amorphous Si64Mo20Al16 oxynitride with 23% N
functional: ML-r2SCAN+rVV10
remark: a learned potential made the glass
formation energy relative to the pure elements: -2.41 eV/atom

molybdenum (110)/calcium oxide (110)
functional: ML-r2SCAN+rVV10
remark: this method failed a lab check
interfacial work of separation: 1.86 J/m^2

Mo9Se11 (P63/m)
functional: ML-r²SCAN
K0: 35.5 GPa

AuPdPtZn (P4mm)
functional: ML-r²SCAN
plasma frequency: 6.79 eV

amorphous SiO2/HfO2 stack with an oxide layer whose cations are 75% indium and 25% barium
functional: ML-r²SCAN
remark: a learned potential made the glass; this method failed a lab check; the HfO2 is largely crystalline
ΔVth: -0.603 V

rhombohedral bismuth telluride (0001)/tetragonal copper indium diselenide (110) heterostructure
functional: ML-r2SCAN+rVV10 with HSE06 band edges
valence band offset ΔEv (positive if lower in the substrate): -0.24 eV

LaEr3S6 (P21/m), neutral Er vacancy, Er-rich
functional: ML-r²SCAN
energy of formation: 8.84 eV

amorphous Nb90C10 oxide
functional: ML-r2SCAN+rVV10
remark: a learned potential made the glass
formation energy relative to the pure elements: -2.77 eV/atom

crystalline NbN on amorphous HfSiO4
functional: ML-r²SCAN
remark: a learned potential made the glass; this method failed a lab check
Φm,eff: 3.91 eV

B6O12W (P6), (11-20)-oriented surface
functional: ML-r²SCAN
valence band maximum below the vacuum level: 7.97 eV

Cu5Ga3Sc2 (R-3m)
functional: ML-r²SCAN
G-modulus: 43.9 GPa

CuInP2Rb2 (Ibam)
functional: ML-r2SCAN+rVV10
hole effective mass mh*: 0.70 m_e

amorphous Si65Mg25Al10 oxide
functional: an ML model of a learned potential
density ρ: 2.41 g/cc

SrBaMo2O8 (P4122)
functional: ML-r²SCAN
remark: without LO-TO splitting
highest Γ-point phonon frequency: 929 cm⁻¹

Rh, dilute-limit Sn incorporation
functional: ML-r²SCAN
E_sol relative to the pure solute element: -0.70 eV

InSc3Se (P21/m)
functional: ML-HSE
predicted electronic band gap: 0.00 eV

cubic hafnium carbide (100) on a cubic strontium chloride (110) substrate
functional: ML-r2SCAN+rVV10
remark: this method failed a lab check
interfacial work of separation: 0.51 J/m^2

ordered In0.125Ga0.875N (Cm), substitutional Mg on the In site
functional: ML-HSE
remark: further charges may be stable
(0/−) CTL above the VBM: 0.16 eV

amorphous Te0.4Ga0.29S0.2Si0.11
functional: ML-r2SCAN+D3
remark: a learned potential made the glass
energy of formation (E_form): -0.34 eV/atom

Ti2Pd3Au3 (R32)
functional: ML-r²SCAN
enthalpy of formation: -0.49 eV/atom

Ge2N2TiY (I4/mmm), pair of N_Ge and Ge_N antisite defects, charge: 0
functional: ML-r²SCAN
energy cost of swapping two nearby atoms: 3.65 eV

La3MnO11V3 (P21/m)
functional: ML-r2SCAN+U
hole effective mass mh*: 5.7 m_e

Sb4Te3 (R-3m), (11-23)-oriented surface
functional: ML-r2SCAN+rVV10
work function φ: 4.35 eV

SZn (F-43m), vacant S site
functional: ML-HSE
remark: further charges may be stable
(+/0) CTL above the VBM: 1.70 eV